Calculated results with some random noise added

## monoclinic hafnium oxide (P21/c, #14), Mg replacing Hf complexed with Ti replacing Hf (Mg_Hf–Ti_Hf)
approximate HSE06 hybrid DFT results
binding energy for Mg_Hf^{2-} + Ti_Hf^{0} -> (Mg_Hf-Ti_Hf)^{2-} (isolated defects minus complex): 0.08 eV

## zinc blende SiGe (F-43m, #216), C replacing Si complexed with interstitial H (C_Si–H_i), an ordered alloy
approximate HSE06 hybrid DFT results
remark: C_Si–H_i(-1) can rearrange into a lower defect; C_Si–H_i can rearrange into a lower defect
trap depth Ec − Et (-/0): 0.65 eV

## beta-Si3N4 (P63/m), B on Si's site next to interstitial O
approximate HSE06 hybrid DFT results
remark: the host may rearrange around B_Si–O_i(-3); B_Si–O_i can rearrange into a lower defect; the host may rearrange around O_i(-2)
binding energy for EF at the CBM (isolated defects minus complex): -0.32 eV

## α-alumina, Hf replacing Al complexed with Zr replacing Al (Hf_Al–Zr_Al)
approximate HSE06 hybrid DFT results
trap level Et − Ev (0/+): 5.8 eV

## bixbyite scandium oxide, Mg interstitial migration, +2 charge state
approximate HSE06 hybrid DFT results
remark: 1 of the search's elastic bands or relaxations gave no result, which could hide a lower path
three-dimensional migration energy: 0.96 eV

## c-indium oxide, Si replacing In complexed with interstitial F (Si_In–F_i)
approximate HSE06 hybrid DFT results
remark: the host may rearrange around Si_In–F_i(+1); Si_In–F_i(0) is lower with its parts further apart; Si_In–F_i can rearrange into a lower defect
trap level Et − Ev (0/+): 1.87 eV

## 4H-SiC (P63mc), F on C's site next to Mg on Si's site
approximate HSE06 hybrid DFT results
binding energy for EF at the VBM (isolated defects minus complex): 2.04 eV

## monoclinic zirconia, Mg replacing Zr complexed with Y replacing Zr (Mg_Zr–Y_Zr)
approximate HSE06 hybrid DFT results
remark: the host may rearrange around Mg_Zr–Y_Zr(+2); the host may rearrange around Mg_Zr–Y_Zr(+1)
trap level Et − Ev (+/2+): 0.11 eV

## wurtzite GaN (P63mc), C on N's site next to S on N's site
approximate HSE06 hybrid DFT results
binding energy for neutral pair from neutral constituents (isolated defects minus complex): 3.37 eV

## rhombohedral lithium tantalate, F interstitial migration, -1 charge state
approximate r2SCAN meta-GGA results
three-dimensional migration energy: 0.32 eV

## beta-gallium oxide (C2/m, #12), Hf replacing Ga complexed with Hf replacing Ga (Hf_Ga–Hf_Ga)
approximate HSE06 hybrid DFT results
binding energy for Hf_Ga^{+} + Hf_Ga^{+} -> (Hf_Ga-Hf_Ga)^{2+} (isolated defects minus complex): -0.34 eV

## diamond (carbon), divacancy (V_C–V_C)
approximate HSE06 hybrid DFT results
binding energy for V_C^{0} + V_C^{0} -> (V_C-V_C)^{0} (isolated defects minus complex): 3.41 eV